Machine-learning estimates, not calculations

According to estimated r2SCAN+rVV10, the MgAl2O4 (001)–K (110) interface (remark: this method failed a lab check: a work of adhesion's change between two substrates) has a work of separation of 0.34 J/m².